Estimates for ideal, clean interfaces

Task: estimate the estimated r2SCAN+rVV10 result for a face-centered cubic Au(100)/orthorhombic ZrPtGe(101) junction.
Answer: work of separation W_sep 2.61 J/m^2

Task: estimate the estimated r2SCAN+rVV10 result for a cubic SrO(100)/high-temperature hexagonal BaAl2O4(0001) junction.
Answer: work of separation W_sep 1.56 J/m^2

Task: estimate the estimated r2SCAN+rVV10 result for a Pt3Sn(111) coating on Al-terminated Ti2AlN(0001) (remark: this method has passed no lab check, and failed one on pairs that react).
Answer: work of separation W_sep 3.81 J/m^2

Task: estimate the estimated r2SCAN+rVV10 result for a tetragonal La2O2Te(101)/L-Mg2NF(101) junction.
Answer: work of separation W_sep 0.92 J/m^2

Q: What does estimated r2SCAN+rVV10 give for C2/m TiO(001) on P21 HfZrO4(10-2) [ferroelectric hafnia (210)] (remark: this method failed a lab check: work of separation)?
A: The work of separation W_sep is 2.31 J/m^2.

Task: estimate the estimated r2SCAN+rVV10 result for a tetragonal Mo2N(101)/hexagonal Mg(10-11) junction.
Answer: work of separation W_sep 3.12 J/m^2

Task: estimate the estimated r2SCAN+rVV10 result for a hexagonal Zr5Ge3(0001)/face-centered cubic Al(100) junction.
Answer: work of separation W_sep 2.88 J/m^2

Task: estimate the estimated r2SCAN+rVV10 result for a Bi(0001) coating on C-terminated Ti3AlC(111) (remark: this method has passed no lab check, and failed one on pairs that react).
Answer: work of separation W_sep 1.11 J/m^2

Task: estimate the estimated r2SCAN+rVV10 result for a rhombohedral ZnPtF6(01-12)/orthorhombic TcP3(100) junction.
Answer: work of separation W_sep 0.87 J/m^2

Q: What does estimated r2SCAN+rVV10 give for I4/mcm V5Si3(110) on Pm-3m MgAu(110)?
A: The work of separation W_sep is 2.79 J/m^2.

Task: estimate the estimated r2SCAN+rVV10 result for CoAl(110) on SiC(10−10) (4H structure) (remark: this method failed its lab check).
Answer: work of separation W_sep 2.97 J/m^2

Task: estimate the estimated r2SCAN+rVV10 result for P6/mmm MgB2(10-11) on Fm-3m NbN(100).
Answer: work of separation W_sep 2.04 J/m^2

Task: estimate the estimated r2SCAN+rVV10 result for an orthorhombic ZnSb(100)/cubic NaCl(110) junction.
Answer: work of separation W_sep 0.18 J/m^2

Q: What does estimated r2SCAN+rVV10 give for a tetragonal MoSi2(001)/cubic AuZn(111) junction?
A: The work of separation W_sep is 2.36 J/m^2.

Task: estimate the estimated r2SCAN+rVV10 result for an α-V3S(110)/hexagonal Ru(10-10) junction.
Answer: work of separation W_sep 4.87 J/m^2

Q: What does estimated r2SCAN+rVV10 give for an α-GaF3(01-12)/rhombohedral BiI3(01-12) junction?
A: The work of separation W_sep is 0.25 J/m^2.

Q: What does estimated r2SCAN+rVV10 give for a cubic CoCr2O4(100)/cubic SrF2(110) junction?
A: The work of separation W_sep is 1.17 J/m^2.

Q: What does estimated r2SCAN+rVV10 give for a monoclinic CoGe(001)/cubic CsPbBr3(100) junction (remark: this method failed a lab check: work of separation)?
A: The work of separation W_sep is 1.23 J/m^2.

Task: estimate the estimated r2SCAN+rVV10 result for Fm-3m Co2MnSi(111) on Ibam Ba2ZnBi2(110) (remark: this method failed a lab check: work of separation).
Answer: work of separation W_sep 1.76 J/m^2

Q: What does estimated r2SCAN+rVV10 give for a hexagonal NdGa2(0001)/wurtzite-stannite Cu2HgSiS4(010) junction (remark: this method failed a lab check: work of separation)?
A: The work of separation W_sep is 2.08 J/m^2.

Task: estimate the estimated r2SCAN+rVV10 result for a cubic TmMg(110)/body-centered cubic V(110) junction.
Answer: work of separation W_sep 3.17 J/m^2

Q: What does estimated r2SCAN+rVV10 give for a body-centered cubic Mo(100)/tetragonal CuGaS2(110) junction (remark: this method failed a lab check: work of separation)?
A: The work of separation W_sep is 2.84 J/m^2.

Q: What does estimated r2SCAN+rVV10 give for a γ-Ni(111)/3C-Ag(110) junction?
A: The work of separation W_sep is 2.48 J/m^2.

Q: What does estimated r2SCAN+rVV10 give for Pnma SrNbO3(101) on P6/mmm CoSn(10-10)?
A: The work of separation W_sep is 2.11 J/m^2.

Q: What does estimated r2SCAN+rVV10 give for an orthorhombic Cr3C2(001)/cubic ZrRh3(110) junction?
A: The work of separation W_sep is 4.71 J/m^2.

Q: What does estimated r2SCAN+rVV10 give for a hexagonal PbI2(0001)/rhombohedral KNdS2(10-11) junction?
A: The work of separation W_sep is 0.18 J/m^2.

Q: What does estimated r2SCAN+rVV10 give for a hexagonal WSe2(0001)/orthorhombic Ca3SiO(110) junction?
A: The work of separation W_sep is 0.56 J/m^2.

Q: What does estimated r2SCAN+rVV10 give for a hexagonal Mo2GaC(10-12)/orthorhombic MoGe2(001) junction?
A: The work of separation W_sep is 3.09 J/m^2.

Q: What does estimated r2SCAN+rVV10 give for a cubic Laves phase YRh2(110)/CsCl-type TiRe(110) junction?
A: The work of separation W_sep is 4.62 J/m^2.

Task: estimate the estimated r2SCAN+rVV10 result for Fm-3m HfC(100) on Pm-3m YB6(110).
Answer: work of separation W_sep 2.64 J/m^2

Task: estimate the estimated r2SCAN+rVV10 result for a face-centered cubic Rh(111)/monoclinic Ni3Sn4(100) junction.
Answer: work of separation W_sep 3.46 J/m^2

Q: What does estimated r2SCAN+rVV10 give for a triclinic In4Sn3O12(001)/monoclinic Y2SiO5(11-1) junction?
A: The work of separation W_sep is 1.88 J/m^2.